amorphous SiLaTaOxNy (Si:La:Ta = 66:21:13, O:N = 67:33)
functional: an ML model of a learned potential
ρ: 4.4 g/cm^3

monolayer PtSe2 on Cd(10-10)
functional: ML-r2SCAN+rVV10 with HSE06 band edges
remark: this method failed a lab check
ΦBn: 0.7 eV